# Neural-network predictions for known or invented materials (not calculations)

ML-r2SCAN+U predicts that the V_Sn[0] defect in FeNaO4Sn (space group P2_1/c) (at the Sn-rich extreme) has a defect formation energy of 9.11 eV.

ML-r2SCAN meta-GGA gives the V_Al[0] defect in Al2O4Zn (space group Imma) (at the Al-rich extreme) a defect formation energy of 11.82 eV.